Compound; Symmetry; Method; Result
GaHfPdCu; F-43m; ML-r2SCAN; 12 component of the elastic stiffness tensor in Voigt notation 155 GPa
monoclinic Cu1 Ga2 Pd1 Sr1; C2/m; ML-r2SCAN; square root of the mean-square Fermi velocity 5.9 ×10⁵ m/s
rhombohedral Ir3 La2 Sc1; R-3m; ML-r2SCAN; optical dielectric constant (real part, 633 nm) 1
rhombohedral La3 O24 P6 Te1; R3; ML-r2SCAN; electron effective mass along c 8 m₀
monoclinic Cs1 Lu1 P2 Se7; C2; ML-r²SCAN+rVV10 shifted to the HSE06 gap; limiting efficiency of a 0.5-micrometre-thick solar cell based on the direct absorption spectrum 12 %
rhombohedral Li1 P2 Sn2; R-3m; ML-r2SCAN; cohesive energy 3.2 eV per atom
rhombohedral In3 Se8 Y3 Zr1; R-3m; ML-r²SCAN+rVV10; electron effective mass along c 1.5 m₀
triclinic Ac1 Na1 Se3; P1; ML-r²SCAN+rVV10 shifted to the HSE06 gap; birefringence value (Δn) at λ = 589 nm 1.1
Rb10NbGeBr2O16; C2/m; ML-r²SCAN + spin-orbit coupling; α (VB spin splitting) 0.000 eV Å
orthorhombic ordered ScGa0.5Al0.5; Pmm2; ML-r2SCAN; 12 component of the elastic stiffness tensor in Voigt notation 72 GPa
MnCo4Zn; P3m1; ML-r2SCAN; optical reflectivity R at 633 nm 59 %
hexagonal Ge1 Ni1 Zr1; P-62m; ML-r2SCAN; first-moment Debye temperature 343 K
sodium bromide (100)/MgTe2O5(001) stack; -; ML-r²SCAN+rVV10; interface dipole potential step ΔV 0.6 eV
monoclinic Fr2 Pu1 S4 Y1; P2/m; ML-r²SCAN+rVV10; estimated band-gap energy (incl. SOC) 0.5 eV
hexagonal B1 Ca1 Si4; P6/mmm; ML-r2SCAN; solar absorptance of an opaque sample 49 %
LiBa4SbTe3; P3m1; ML-HSE06; normal-incidence reflectance below the band gap 0.18